Surrogate-model predictions (not simulated directly)

When amorphous Ga49Te37S14 is calculated with ML-r2SCAN+rVV10 (remark: a learned potential made the glass), the elastic modulus is 41 GPa. When a-Sb0.39Ge0.29Te0.24Se0.08 is calculated with ML-r2SCAN+rVV10 (remark: a learned potential made the glass), the elastic modulus is 31 GPa.